Neural-network predictions

* crystalline TaVN₂/a-Al₂O₃ gate stack: ML-r²SCAN (remark: a learned potential made the glass) unrelaxed work of separation 1.73 J/m²
* crystalline Mo₃TiC₄/a-ZrO₂ gate stack: ML-r²SCAN (remark: a learned potential made the glass) unrelaxed work of separation 1.43 J/m²